Machine-learning estimates, not calculations

Formula, Method, Remark, Work of separation [J/m²]
fcc Pd(111)/orthorhombic Sr3Sn2O7(100) interface, surrogate r²SCAN+rVV10, this method failed a lab check: work of separation, 1.03